# Learned estimates of DFT results for possibly hypothetical materials

In3Nb2Sc25Mg20 [C2/m, no. 12] by ML-DFT-r2SCAN => mean atomic volume 23 Å3/atom
TiMnGeO5 [Pnma, no. 62] by ML-r2SCAN+U => Young's modulus E 129 GPa